Machine-learning estimates, not calculations

{"compound": "I4/mcm W5Si3(110) on Pna21 MgGeN2(100)", "method": "estimated r2SCAN+rVV10", "remark": "this method failed a lab check: work of separation", "ideal work of separation [J/m^2]": 2.7}